Within ML-HSEsol, IrSnO4 (space group P-1) is found to have an electronic part of the relative permittivity (εel) of 7.05.